Estimates from a network trained on simulations for known or invented materials:

When orthorhombic BiInO₃(100) on top of orthorhombic CaSc₂O₄(001) is calculated with ML-r²SCAN+rVV10 with HSE06 band edges, the valence band offset (BiInO₃ relative to CaSc₂O₄) is 0.48 eV.
When tetragonal ZnGeP₂(110) covered by TaN(101̄0) (P6̄m2) is calculated with ML-r²SCAN+rVV10 (remark: this method failed a lab check), the work of separation is 0.75 J/m^2.
We ran ML-r²SCAN+U on CuMn₂O₅ (C2/c, #15) and found that its static εr is 17.2.
When the (11-20) surface of YAg3Pd3O8 (R-3m) is calculated with ML-r²SCAN+rVV10, the workfunction is 5.13 eV.